Estimates, from a fitted model

# ML-estimated forbidden gap [eV]; ML-estimated highest optical phonon frequency [cm⁻¹]
Nb₂Cu₃NiO₉: 2.16 810
Sr₀.₀₇Pb₀.₉₃Se: 0.33 54
Rb₀.₁₂Cs₁.₈₈PdSe₈: 1.48 290
Al0.91In0.09N [P63mc]: 5.03 800
ClHf₀.₆NZr₀.₄: 2.82 650
Sr₂Li₅CeO₆: 3.90 670
Ge(TiO₃)₂: 3.18 850
BaCdTe₂: 1.80 150
Cd₀.₃₅Ga₀.₆₅Sb₀.₈Te₀.₂: 0.68 220
Mo₀.₉₅Ru₀.₀₅Se₂: 1.43 360
Si₀.₈Sn₀.₂Se₂: 2.10 500
AlCdSbS4: 2.45 460
V₀.₉₄Fe₀.₀₆TeO₄: 2.01 890
In₂NaAgS₄ [#122]: 2.21 340
Ag₂BiP₂S₇: 1.78 560
BeFe2P2O9: 2.82 1300
BaF₁.₈₄H₀.₁₆: 9.25 510
Ga0.59Fe0.41N: 1.41 700
GePb₀.₉₈Cd₀.₀₂O₃: 3.02 750
La₂CrI₂O₁₁: 2.98 930
Li₁.₉₂Ca₀.₀₈CO₃: 7.20 1500
K2TiSe0.2S2.8: 1.68 470
Mg0.1In0.9Te0.07As0.93: 0.67 280
OsBiSe: 0.29 270